Estimates, from a fitted model

Columns: ML-estimated bandgap [eV]; ML-estimated formation enthalpy [eV/atom]; ML-estimated highest zone-center phonon frequency [cm⁻¹]; ML-estimated thermal expansion coefficient α [10⁻⁶/K]
CsH3S2O6: 6.60 -1.34 2307 33.4
Mg2Al2Se5: 3.20 -1.27 490 12.5
Sr0.05Pb0.95F2: 5.69 -2.43 291 26.9
NdTmS3 [Pnma]: 2.28 -2.35 330 11.6
CoRh2Se4: 0.48 -0.44 264 12.0
NaTa(PO4)2: 4.52 -2.68 1241 11.7
Ni0.4Mg0.6O: 3.91 -2.36 547 11.4
S0.94Te0.06: 2.37 -0.01 496 28.4
N0.95O0.05 [P6_3/mmc]: 6.61 0.23 2579 31.9
Ba3PrNb3O12: 3.98 -3.27 850 11.9
CdBiGaS4: 1.98 -0.65 372 10.4
ordered K0.5Rb0.5Br: 6.93 -2.03 116 38.3
Rb3SF: 3.68 -1.87 220 29.9
Fe0.15Cr0.85NbO4: 2.24 -2.64 857 5.1
RbNdGe2O6: 4.65 -2.52 876 10.2
Hf3P4Se12: 1.53 -0.78 455 13.3
Zn0.2Ba0.8O [P6_3mc]: 4.00 -2.67 512 15.2
RuS1.872Se0.078: 1.36 -0.69 453 7.4
K0.6Cu2.4NO0.396: 1.13 -0.11 704 21.9
Tl2CoSn3S8: 1.56 -0.52 368 14.1
CaAl2Te4: 2.08 -0.95 354 17.1
CeS0.4875Se1.4625: 1.22 -1.99 264 14.2
Dy0.1Tb0.9VO4: 3.57 -3.19 884 4.6
SnO1.8S0.2: 2.97 -1.82 736 6.4
NbEuTe2O8: 2.95 -2.20 875 10.3
CsIrSe2: 1.31 -0.72 223 13.5
Er0.01Tm0.99AuS3: 1.75 -1.13 402 11.2
Ge0.99Al0.004In0.016Ga0.02Te [Fm-3m]: 0.65 -0.17 127 16.3
Ho4NiO7 [Cmcm]: 3.48 -3.43 694 10.7
Na2SrTe2: 3.11 -1.43 163 24.2
MnTbS2Br: 2.44 -1.75 335 13.0
RbLiI2: 5.45 -1.56 204 46.0